Compound & Symmetry & Theory & Remark & Result \\
\hline
Ga$_{14}$Bi$_{2}$B$_{2}$PbSe$_{44}$ & #8 & ML-DFT (r2SCAN) & without LO-TO splitting & highest zone-center phonon 507 cm⁻¹ \\
ZrTi3N4 & Pm-3m & ML-DFT (r2SCAN) & - & bulk modulus 281 GPa \\